Estimates for ideal, clean interfaces

Cmc21 MoP2(111) on Fm-3m Mg2Ge(111) by ML-estimated r2SCAN+rVV10 (remark: this method failed a lab check: work of separation) -> work of separation (WoS) 1.29 J/m²
trigonal HfTe2(0001)/rutile RuO2(110) by ML-estimated r2SCAN+rVV10 -> work of separation (WoS) 0.45 J/m²
La(001) coating on ZnO(10−10) by ML-estimated r2SCAN+rVV10 (remark: this method failed a lab check: a work of adhesion's change between two substrates) -> interfacial cleavage energy 1.86 J/m²
CsCl-type YbIn(111)/cubic KCl(100) by ML-estimated r2SCAN+rVV10 (remark: this method failed a lab check: work of separation) -> work of separation (WoS) 0.43 J/m²